Estimated by a model fitted to DFT

Formula, Method, Remark, Work of separation [J/m²]
lanthanum phosphate (001)/scandium (0001) interface, ML-r2SCAN+rVV10, this method failed a lab check: a work of adhesion's change between two substrates, 1.5
barium fluoride (111) with a thulium oxysulfide (0001) overlayer, ML-r2SCAN+rVV10, -, 0.7
Cmce Ga(111) on Im-3m Na(100), ML-r2SCAN+rVV10, -, 1.2
cubic hafnium oxide (110) with a titanium aluminide (101) overlayer, ML-r2SCAN+rVV10, this method failed a lab check: work of separation, 2
palladium (100) with a LaMg2 (111) overlayer, ML-r2SCAN+rVV10, -, 4.1
Fm-3m HfB12(100) on Pnma Cr3C(011), ML-r2SCAN+rVV10, -, 5.2
CZTSe (100) with a thorium monoselenide (100) overlayer, ML-r2SCAN+rVV10, this method failed a lab check: work of separation, 1.3
molybdenum diboride (10-14) with a Ta3AlC2 (0001) overlayer, ML-r2SCAN+rVV10, -, 5.2
cobalt monosilicide (100) with a HfSiS (001) overlayer, ML-r2SCAN+rVV10, -, 0.8
yttrium diboride (10-11) with a nickel disilicide (111) overlayer, ML-r2SCAN+rVV10, -, 2.3
TiPtGe (100) with a BiCuS2 (001) overlayer, ML-r2SCAN+rVV10, -, 1.8
Cmcm KCuO2(010) on P-3m1 MgO2H2(0001), ML-r2SCAN+rVV10, -, 0.4
lithium niobite (0001) with a TmIn3 (100) overlayer, ML-r2SCAN+rVV10, this method failed a lab check: work of separation, 1
Pt2Ge3 (001) with a diiridium phosphide (111) overlayer, ML-r2SCAN+rVV10, -, 2.7
AlGaAs2 (100) [zincblende (110)] with a zirconium disilicide (021) overlayer, ML-r2SCAN+rVV10, this method failed a lab check: work of separation, 1.3
Pnma LaAsTe(101) on Pnma YF3(010), ML-r2SCAN+rVV10, -, 0.4
yttrium fluoride (010) with a TaNi2 (112) overlayer, ML-r2SCAN+rVV10, this method failed a lab check: work of separation, 0.9
Ti4O5 (100) with a silver (110) overlayer, ML-r2SCAN+rVV10, -, 1.5
ytterbium disilicide (10-11) with a Ti6Ge5 (010) overlayer, ML-r2SCAN+rVV10, -, 2.3
Mg4Nb2O9 (0001) with a gold (111) overlayer, ML-r2SCAN+rVV10, this method failed a lab check: work of separation, 0.8
Im-3m Cs(100) on Pnnm PtO2(110), ML-r2SCAN+rVV10, this method failed a lab check: work of separation, 2.4
beryllium oxide (10−10)/lead (111) interface, ML-r2SCAN+rVV10, this method failed a lab check: a work of adhesion's change between two substrates, 0.4
Al-terminated Ti2AlN (0001)/beryllium (0001) interface, ML-r2SCAN+rVV10, "this method has passed no lab check, and failed one on pairs that react", 2.5
ilmenite-type calcium stannate (10-14) with a niobium gallium carbide (0001) overlayer, ML-r2SCAN+rVV10, this method failed a lab check: work of separation, 2.6